Output of a DFT surrogate for possibly hypothetical materials.

Task: estimate the ML-r2SCAN result for intermetallic Zr2Pd2Bi (P4/mbm).
Answer: shear modulus 40 GPa